1. BaLa2In2S7 (Pbam): ML-r2SCAN+rVV10 predicted minimum direct band gap 1.6 eV
2. Ba2OSe (Pmn21, no. 31): ML-r2SCAN+rVV10 highest long-wavelength LO phonon frequency ωLO 364 1/cm
3. LaHfPSn (Cmmm, no. 65): ML-r2SCAN dip reflectivity R_dip 40 %
4. RaNb2Fe3As4O20 (Pm): ML-r2SCAN+U bandwidth of the spin-wave dispersion 15 meV